Crystal, Symmetry, System, Functional, Result
SnP2O6F2, P-3m1, -, ML-r2SCAN+rVV10, hole mass 2.63 m_e
CoNiCuGe, F-43m, (100) face, ML-r²SCAN, surface energy 1.95 J/m2